Calculated results with some random noise added

Formula & Symmetry & System & Method & Remark & Result \\
\hline
o-HfO$_2$ & No. 29 & complex of a Si-on-Hf substitution and the O self-interstitial & approximate HSE06 & some electrons of Si_Hf–O_i(-4) may be the host's own & binding energy (positive if they attract) (Si_Hf(-2) + O_i(-2) → Si_Hf–O_i(-4)) 0.31 eV \\
rock-salt MgO & - & complex of a F-on-O substitution and a Sc-on-Mg substitution & approximate HSE06 & - & binding energy (positive if they attract) (F_O(+1) + Sc_Mg(0) + e⁻ → F_O–Sc_Mg(0)) -0.41 eV \\
c-Si & - & complex of a substitutional B dopant and a substitutional Pt dopant & approximate HSE06 & - & binding energy (positive if they attract) (between neutral defects) 0.43 eV \\
cubic Y2O3 & Ia-3 & Ca on Y's site next to Zr on Y's site & approximate HSE06 & - & binding energy (positive if they attract) (Fermi level at mid-gap) 0.71 eV \\
wurtzite AlN & P63mc & Sc on Al's site next to a vacancy of Al & approximate HSE06 & Sc_Al–v_Al can rearrange into a lower defect; v_Al can rearrange into a lower defect & binding energy (positive if they attract) (Sc_Al(0) + v_Al(+1) → Sc_Al–v_Al(+1)) -0.12 eV \\
monoclinic ordered Hf$_{0.5}$Zr$_{0.5}$O$_2$ & No. 7 & complex of an Al-on-Zr substitution and a W-on-Hf substitution, compositionally ordered alloy & approximate HSE06 & - & binding energy (positive if they attract) (Al_Zr(-1) + W_Hf(0) → Al_Zr–W_Hf(-1)) 0.21 eV \\
beta-Si$_3$N$_4$ & No. 176 & complex of a Ge-on-Si substitution and a N vacancy defect & approximate HSE06 & - & binding energy (positive if they attract) (Ge_Si(0) + v_N(0) → Ge_Si–v_N(0)) 1.24 eV \\
cubic Sc$_2$O$_3$ & - & complex of an Al-on-Sc substitution and a Zr-on-Sc substitution & approximate HSE06 & - & binding energy (positive if they attract) (Al_Sc(0) + Zr_Sc(-1) → Al_Sc–Zr_Sc(-1)) 0.27 eV \\
4H-SiC & P63mc & Si on C's site next to Ti on Si's site & approximate HSE06 & - & binding energy (positive if they attract) (Si_C(+1) + Ti_Si(0) + 2 h⁺ → Si_C–Ti_Si(+3)) 1.48 eV \\
hexagonal GaN & - & complex of a C-on-N substitution and a S-on-N substitution & approximate HSE06 & - & binding energy (positive if they attract) (between neutral defects) 2.71 eV \\
cubic Cu$_2$O & No. 224 & complex of a Cl-on-O substitution and a Cu vacancy defect & approximate HSE06 & - & binding energy (positive if they attract) (Cl_O(0) + v_Cu(-1) → Cl_O–v_Cu(-1)) 1.72 eV \\
alpha-quartz SiO$_2$ & - & complex of a C-on-Si substitution and a Si vacancy defect & approximate HSE06 & C_Si–v_Si(-4) may not be converged; C_Si–v_Si can rearrange into a lower defect; v_Si(-4) may not be converged & binding energy (positive if they attract) (C_Si(0) + v_Si(-4) → C_Si–v_Si(-4)) 1.03 eV \\
alpha-Al$_2$O$_3$ & No. 167 & complex of a C-on-Al substitution and a N-on-O substitution & approximate HSE06 & C_Al–N_O(+4) has rearranged away from the named sites & binding energy (positive if they attract) (C_Al(+1) + N_O(+3) → C_Al–N_O(+4)) 3.15 eV \\
zinc-blende SiGe & F-43m & Sb on Si's site next to a vacancy of Si, an ordered alloy & approximate HSE06 & Sb_Si–v_Si(-2) can rearrange into a lower defect; Sb_Si–v_Si can rearrange into a lower defect & binding energy (positive if they attract) (Sb_Si(+1) + v_Si(-3) → Sb_Si–v_Si(-2)) 1.35 eV \\
c-BN & - & complex of a N vacancy defect and an interstitial H atom & approximate HSE06 & v_N–H_i(-1) can rearrange into a lower defect; v_N–H_i can rearrange into a lower defect; v_N can rearrange into a lower defect & binding energy (positive if they attract) (Fermi level at the conduction band's bottom) 3.14 eV \\
alpha-quartz GeO$_2$ & No. 152 & complex of a Hf-on-Ge substitution and a Si-on-Ge substitution & approximate HSE06 & - & binding energy (positive if they attract) (Hf_Ge(+1) + Si_Ge(0) → Hf_Ge–Si_Ge(+1)) 0.02 eV \\